Output of a DFT surrogate for possibly hypothetical materials (not simulated directly)

In0.5625Al0.4375As/AlAs on InP(001) by ML-HSE06+SOC (remark: this method failed a lab check) => valence band discontinuity ΔEv (positive if higher in In0.5625Al0.4375As) 0.2 eV
Ga0.875Al0.125Sb/AlSb0.6875P0.3125 heterostructure grown on InP(001) by ML-HSE06+SOC (remark: this method failed a lab check) => valence band discontinuity ΔEv (positive if higher in Al0.125Ga0.875Sb) 0.7 eV
AlAs/AlAs0.9375P0.0625 on GaAs(001) by ML-HSE06+SOC (remark: this method failed a lab check) => valence band discontinuity ΔEv (positive if higher in AlAs) 0.0 eV
InP/GaP0.75As0.25 heterostructure grown on GaAs(001) by ML-HSE06+SOC (remark: this method failed a lab check) => valence band discontinuity ΔEv (positive if higher in InP) -0.1 eV
Hg0.4375Mg0.5625S0.5Se0.5/GaSb heterostructure grown on ZnTe(110) by ML-HSE06+SOC (remark: this method failed a lab check) => valence band discontinuity ΔEv (positive if higher in Hg0.4375Mg0.5625S0.5Se0.5) -1.7 eV
Al0.75In0.25Sb/In0.5625Ga0.4375As0.625Sb0.375 heterostructure grown on In0.375Ga0.625Sb(110) by ML-HSE06+SOC (remark: this method failed a lab check) => valence band discontinuity ΔEv (positive if higher in In0.25Al0.75Sb) -0.1 eV
Cd0.75Zn0.25S/Ga0.5In0.5As heterostructure grown on In0.0125Al0.9875As(110) by ML-HSE06+SOC (remark: this method failed a lab check) => valence band discontinuity ΔEv (positive if higher in Zn0.25Cd0.75S) -1.6 eV
Al0.75In0.25N/Al0.6875In0.3125N heterostructure grown on ZnO(0001) by ML-HSE06+SOC (remark: this method failed a lab check) => valence band discontinuity ΔEv (positive if higher in In0.25Al0.75N) -0.2 eV